Machine-learning estimates, not calculations

compound; symmetry; case; functional; migration barrier [eV]
Sc2O3; Ia-3; Co migration by the interstitial mechanism, bixbyite, charge +1; ML-predicted r2SCAN; 1.37
garnet Y3Al5O12; -; interstitial ruthenium (Ru_i) diffusion, triply positive; ML-predicted HSE06; 1.4
corundum Al2O3; -; interstitial yttrium (Y_i) diffusion, triply positive; ML-predicted r2SCAN; 3.8
MgO; Fm-3m; Na migration by the interstitial mechanism, rock-salt, charge +1; ML-r2SCAN; 1.07